Neural-network predictions for materials that may not exist (not first-principles results):

When ZnSiAs2 (Pna21) is calculated with ML-SCAN, the predicted energy gap is 1.48 eV.